Read every value below as a machine-learned estimate of what the stated method would give, not as a calculation or measurement. Some random noise has been added.

In this work, the neutral-pair binding energy for interstitial Zr adjacent to the Y-on-Ge substitution in Ge (Fd-3m) at the ML-HSE06 level is about 2.14 eV.
With the ML-HSE06 functional, the defect-pair binding energy for SiGe containing substitutional Sb on the Ge site and Pt at a site normally held by Si as nearest neighbours (remark: all defects neutral) works out to about 1.4 eV.
The table lists the ML-r2SCAN dopant segregation energy for the Ti interstitial placed at the V3Ge (relaxed from COD 1538974)-on-SiGe(110) interface (remark: an idealized interface) as about -2.3 eV.
For CaGe on Si(001) with Sb on a host lattice site at the interface (remark: an idealized interface), the segregation energy (final minus initial energy as the dopant leaves the semiconductor interior for the best interface site) expected from ML-r2SCAN is -1.8 eV.
For the binding energy (separated minus paired, all defects neutral) of Cr at an interstitial site taken up by the Cd vacancy in zinc-blende CdTe, ML-HSE06 yields 3.6 eV.
For reference, the ML-HSE06 pair binding energy (energy of the isolated neutral defects minus that of the neutral pair) for the 1NN complex of interstitial O with the Pt interstitial in SnO is about 0.2 eV.
Using ML-r2SCAN+rVV10, we find that the relaxed work of separation (cost per unit area of detaching the film, with the impurity on the more favourable face) for Ru(0001) on litharge-type PbO(001) with 8.4 Zr atoms per square nanometre where the two meet (remark: this method failed a lab check: a work of adhesion's change between two substrates) is about 1.9 J/m2.
The predicted work of adhesion (energy per area to part the interface into relaxed surfaces, leaving the impurity where the energy is lower) for Cr(110) in contact with tungsten carbide-type TaN(10-10) across an interface containing 11.9 P atoms per square nanometre (remark: not checked against measurements), using ML-r2SCAN, is 0.6 J/m².
Entry for a vacant Si site immediately neighbouring vanadium substituting for Si in SiGe (F-43m): ML-HSE06 binding energy (neutral pair relative to its separate neutral parts, positive if bound) = 2.42 eV.
In this work, the binding energy for HfO2 (Pca21) with In occupying one Hf site sitting right next to the Mn-on-Hf substitution (remark: all defects neutral) at the ML-HSE06 level is 0.7 eV.
What does ML-r2SCAN give for the segregation energy (minimum dopant energy over interface sites minus its energy within the semiconductor) of the Ru interstitial at the ZrC/Si(110) interface (remark: an idealized interface)? -3.0 eV.
The relaxed separation energy per unit area obtained with ML-r2SCAN for Cu(001)/ZrC(110) (rock salt structure) with 2.6 H atoms per square nanometre between film and substrate (remark: not checked against measurements) is 2.6 J/m2.
The short answer is that the ML-HSE06 binding energy (energy released when two neutral defects form a neutral pair) for a vacancy on the O sublattice adjacent to substitutional Be on the Ti site in anatase TiO2 is about 4.1 eV.
Density functional theory with ML-HSE06 puts the binding energy for a defect pair in SiGe (F-43m) with a single Ba atom replacing Si next to Ag on the Ge sublattice (remark: all defects neutral) at about 2.1 eV.
For Cu at an interstitial site at the plane of contact between Ni3Ge (Cu3Au type) and Si(110) (remark: an idealized interface), ML-r2SCAN gives the segregation energy (dopant energy at the best interface site minus that inside the semiconductor) as about -1.9 eV.
Going by ML-r2SCAN, the relaxed separation work for the Al(111)/Al-ended aluminium diboride-type AlB2(0001) interface after the addition of 4.3 atoms/nm² of H (remark: not checked against measurements) should be 1.25 J/m2.
